- Sr2TaN3 in C2/c, no. 15: ML-r²SCAN bulk modulus 76 GPa
- Ge(110) contacted by HfAl3: ML-r2SCAN with HSE06 band edges (remark: this method failed a lab check) electron barrier height 0.47 eV